Estimates for ideal, clean interfaces

Q: What does surrogate r²SCAN+rVV10 give for ScSi (010) [Cmcm] grown on ThTe (110) [Pm-3m]?
A: The ideal work of separation is 1.9 J/m^2.

Q: What does surrogate r²SCAN+rVV10 give for P63/mcm Hf5Si3(10-10) on Cmcm YSi(010)?
A: The ideal work of separation is 2.4 J/m^2.

Task: estimate the surrogate r²SCAN+rVV10 result for R-3m SrSn2As2(0001) on P63/mcm Ti5Si3(0001).
Answer: ideal work of separation 2 J/m^2

Q: What does surrogate r²SCAN+rVV10 give for SnO (001) [P4/nmm] grown on AlInAs2 (001) [P-4m2] [zincblende (100)]?
A: The ideal work of separation is 0.3 J/m^2.

Task: estimate the surrogate r²SCAN+rVV10 result for F-43m SiC(110) on Pna21 ZnCl2(010).
Answer: ideal work of separation 1.2 J/m^2

Task: estimate the surrogate r²SCAN+rVV10 result for Co2AlSi2 (0001) [P-3m1] grown on OsSb2 (010) [Pnnm] (remark: this method failed a lab check: work of separation).
Answer: ideal work of separation 1.8 J/m^2

Q: What does surrogate r²SCAN+rVV10 give for ThNi2 (0001) [P6/mmm] grown on TaSb2 (001) [C2/m]?
A: The ideal work of separation is 3.8 J/m^2.

Q: What does surrogate r²SCAN+rVV10 give for TaSi2 (10-11) [P6_422] grown on Ir (111) [Fm-3m]?
A: The ideal work of separation is 4.8 J/m^2.

Q: What does surrogate r²SCAN+rVV10 give for LaSe (100) [Fm-3m] grown on MgAu (100) [Pm-3m]?
A: The ideal work of separation is 1.5 J/m^2.

Q: What does surrogate r²SCAN+rVV10 give for the C40-structured VSi2 (0001)–Ce (111) interface (remark: this method has passed no lab check, and failed one on pairs that react)?
A: The ideal work of separation is 3 J/m^2.

Q: What does surrogate r²SCAN+rVV10 give for P-6m2 WN(10-10) on Pbcn V2C(110)?
A: The ideal work of separation is 3.8 J/m^2.

Q: What does surrogate r²SCAN+rVV10 give for Ba5Sb4 (100) [Cmce] grown on CuNbO3 (110) [C2/m]?
A: The ideal work of separation is 1.4 J/m^2.

Q: What does surrogate r²SCAN+rVV10 give for Ga (111) [Cmce] grown on MoP (10-11) [P-6m2]?
A: The ideal work of separation is 3 J/m^2.

Task: estimate the surrogate r²SCAN+rVV10 result for YSb (100) [Fm-3m] grown on Rh (111) [Fm-3m].
Answer: ideal work of separation 2.7 J/m^2

Task: estimate the surrogate r²SCAN+rVV10 result for CsCl (110) [Pm-3m] grown on Ba3MgNb2O9 (11-20) [P-3m1].
Answer: ideal work of separation 0.7 J/m^2

Q: What does surrogate r²SCAN+rVV10 give for Y2C (0001) [R-3m] grown on NbAu2 (10-11) [P6/mmm]?
A: The ideal work of separation is 3.3 J/m^2.

Task: estimate the surrogate r²SCAN+rVV10 result for the MnP-structured NiSi (011)–Rh (001) interface (remark: this method has passed no lab check, and failed one on pairs that react).
Answer: ideal work of separation 4.7 J/m^2

Q: What does surrogate r²SCAN+rVV10 give for NbN (10-10) [P-6m2] grown on V (110) [Im-3m]?
A: The ideal work of separation is 5 J/m^2.

Q: What does surrogate r²SCAN+rVV10 give for TiAl3 (101) [I4/mmm] grown on YPt2 (111) [Fd-3m]?
A: The ideal work of separation is 3.8 J/m^2.

Q: What does surrogate r²SCAN+rVV10 give for Cmcm YGe3(010) on Pnnm CuSe2(101)?
A: The ideal work of separation is 2.6 J/m^2.

Task: estimate the surrogate r²SCAN+rVV10 result for Ti2GaN (0001) [P6_3/mmc] grown on Gd2BiO2 (001) [I4/mmm].
Answer: ideal work of separation 3.3 J/m^2

Q: What does surrogate r²SCAN+rVV10 give for Ti5Si4 (101) [P4_12_12] grown on TaTe4 (100) [P4/mcc]?
A: The ideal work of separation is 1.6 J/m^2.

Task: estimate the surrogate r²SCAN+rVV10 result for Zr5Si3 (0001) [P6_3/mcm] grown on Pd3Sn (100) [Pm-3m].
Answer: ideal work of separation 4.4 J/m^2

Q: What does surrogate r²SCAN+rVV10 give for HfGe2 (021) [Cmcm] grown on CuBr (110) [F-43m] (remark: this method failed a lab check: work of separation)?
A: The ideal work of separation is 0.7 J/m^2.